Machine-learning estimates, not calculations

crystal  functional  remark  result
film of Cu(111) on CaMoO4(112)  ML-estimated r²SCAN+rVV10  this method failed a lab check: a work of adhesion's change between two substrates  interface separation energy 0.7 J m-2
P63mc GaN(10-10) on Pnma YAlO3(110)  ML-estimated r²SCAN+rVV10  -  work of separation per unit area 2.12 J m-2